Surrogate-model predictions

With estimated HSE06, we obtain for Zr on Hf's site next to interstitial Na in HfO2 in Pca21 (remark: shallow levels aren't counted) a thermodynamic 0/-1 level above the valence band of 5.69 eV.